Machine-learning estimates for known or invented materials

Formula  Space group  Theory  Compression modulus [GPa]
PdIn₂Al₂Eu  C222, orthorhombic  ML-DFT (r2SCAN)  71